Machine-learning estimates, not calculations

the CrB-type NiB(010)/marcasite-type CuSe2(101) interface was studied in ML-r2SCAN+rVV10, where its ideal work of separation (W_sep) equals 1.25 J/m2.

Within ML-r2SCAN+rVV10, the orthorhombic SrNbO3(100)/orthorhombic Sc2Te3(001) interface (remark: this method failed a lab check: work of separation) is found to have an ideal work of separation (W_sep) of 1.71 J/m2.

the cubic NbC(100)/tetragonal NbTe4(100) interface was studied in ML-r2SCAN+rVV10, where its ideal work of separation (W_sep) equals 0.68 J/m2.

Within ML-r2SCAN+rVV10, the cubic CsPbF3(110)/cubic AlAs(110) interface is found to have an ideal work of separation (W_sep) of 1 J/m2.

Within ML-r2SCAN+rVV10, the tetragonal Ti3Ge(110)/trigonal BeF2(10-10) interface (remark: this method failed a lab check: work of separation) is found to have an ideal work of separation (W_sep) of 1.11 J/m2.

P-6m2 GaSe(0001) on Pn-3m Ag2O(110) was studied in ML-r2SCAN+rVV10, where its ideal work of separation (W_sep) equals 0.63 J/m2.

a Ce(001)/TiO2(101) (anatase structure) stack was studied in ML-r2SCAN+rVV10 (remark: this method failed a lab check: a work of adhesion's change between two substrates), where its separation work equals 2.36 J/m2.

Within ML-r2SCAN+rVV10, the fcc Cu(110)/trigonal Ho2O2Se(01-11) interface (remark: this method failed a lab check: work of separation) is found to have an ideal work of separation (W_sep) of 1.38 J/m2.